# A fitted model's guesses for possibly hypothetical materials

Compound	Space group	Theory	Elastic constant C13 [GPa]
YbNb2Mn3	P4/mmm	ML-DFT-r2SCAN	50
Fe16O15	P1	ML-DFT-r2SCAN	117
Fe3Ir3Al2	R3m	ML-DFT-r2SCAN	141
Ho6ScBiAs2O9	P21/c	ML-DFT-r2SCAN	74
Y3AlN	Cmcm	ML-DFT-r2SCAN	45
Sc3RuGe3	R3	ML-DFT-r2SCAN	67
Fe7AuO2	P4/mmm	ML-DFT-r2SCAN	131
HfZr5Ni2	Pbam	ML-DFT-r2SCAN	85
In4Se3S	R3m	ML-r2SCAN+rVV10	13
Ca8Fe2Ir2O13	C2/m	ML-r2SCAN+U	80
Mo2Cl9	P-1	ML-r2SCAN+U+rVV10	6
Mg2Sn3P11	Pnnn	ML-r2SCAN+rVV10	27
Zr6Mn2O	Pnnm	ML-DFT-r2SCAN	63
Al3ClO4F6	P1	ML-r2SCAN+rVV10	27
Ni2AuInTe4	I-42m	ML-r2SCAN+rVV10	58
Cu6Au	C2/m	ML-DFT-r2SCAN	117